Machine-learning estimates, not calculations

## BeSe(111)A on Rb2PtCl6(111)
ML-r2SCAN+rVV10 results
ideal work of separation (W_sep): 0.7 J/m²

## InAs(111)A on KNdS2(0001)
ML-r2SCAN+rVV10 results
ideal work of separation (W_sep): 0.3 J/m²

## CoPt(100) on ZrOS(100)
ML-r2SCAN+rVV10 results
remark: this method failed a lab check: work of separation
ideal work of separation (W_sep): 2.3 J/m²

## Ir3Si(101) on TaIr3(100)
ML-r2SCAN+rVV10 results
ideal work of separation (W_sep): 6 J/m²

## C2/c Ta6S(001) on P6/mmm BaAg5(11-21)
ML-r2SCAN+rVV10 results
ideal work of separation (W_sep): 2.6 J/m²

## LaPb3(111) on fcc Co(111)
ML-r2SCAN+rVV10 results
ideal work of separation (W_sep): 2.5 J/m²

## Tm(0001) on BaMg2Sb2(10-11)
ML-r2SCAN+rVV10 results
remark: this method failed a lab check: work of separation
ideal work of separation (W_sep): 1.3 J/m²

## Mo5Si3(110) on BaF2(110)
ML-r2SCAN+rVV10 results
remark: this method failed a lab check: work of separation
ideal work of separation (W_sep): 0.8 J/m²